Machine-learning estimates, not calculations

Formula & Symmetry & System & Method & Result \\
\hline
Ga1 N1 & - & H–Hf complex (H_i–Hf_Ga) & ML-predicted hybrid DFT (HSE06) & pair binding energy for neutral pair from neutral constituents (positive means attraction) 1.92 eV \\
monoclinic Hf1 O4 Zr1 & Pc & W–Sr complex (W_Zr–Sr_Zr), alloy with ordered site occupancy & estimated hybrid DFT (HSE06) & pair binding energy for Fermi level at the host's own trapped hole's level (positive means attraction) -0.17 eV \\